Surrogate-model predictions

formula	space group	system	method	remark	result
quartz-type GeO2	-	Mg on Ge's site next to Na on Ge's site	ML-predicted HSE06	shallow levels aren't counted	distance of the -2/-3 level below the conduction band 1.64 eV
SiGe, ordered as zinc blende (the real alloy is random)	-	P replacing a Ge atom paired with interstitial C	ML-predicted HSE06	shallow levels aren't counted	E_C − ε(0/-1) 0.53 eV
wurtzite ZnO	-	I on O's site next to Sn on Zn's site	ML-estimated HSE06	shallow levels aren't counted	depth of the +2/+1 level below the CBM 0.49 eV
o-HfO2	Pca21	complex of substitutional Ag on the Hf sublattice and Ta substituting for Hf	surrogate HSE06	shallow levels aren't counted	distance of the +2/+1 level below the conduction band 5.64 eV
β-Ga2O3	-	one B atom in place of a host Ga atom as a nearest neighbour of substitutional Li on the Ga site	ML-predicted HSE06	shallow levels aren't counted	-1/-2 transition level relative to the CBM (downward) 2.32 eV
zinc-blende InP	F-43m	Ga_P-V_P pair	ML-predicted HSE06	shallow levels aren't counted	depth of the +2/+1 level below the CBM 1.02 eV
Hf0.5Zr0.5O2 in hafnia's polar orthorhombic form, with Hf and Zr in alternate (001) planes	-	La on Hf's site next to Li on Zr's site	surrogate HSE06	shallow levels aren't counted	E_C − ε(+1/0) 4.94 eV
2H-AlN	-	substitutional Mn on the Al site next to Ta substituting for Al	surrogate HSE06	shallow levels aren't counted	distance of the +2/+1 level below the conduction band 4.41 eV